ML estimates for real and hypothetical materials (not simulated directly)

FeP3O9 (space group Cc) by ML-r2SCAN meta-GGA (remark: without LO-TO splitting) => highest phonon wavenumber at q = 0 (without LO–TO splitting) 1318 cm^-1
YHg (space group #221) by ML-r2SCAN meta-GGA (remark: without LO-TO splitting) => highest phonon wavenumber at q = 0 (without LO–TO splitting) 119 cm^-1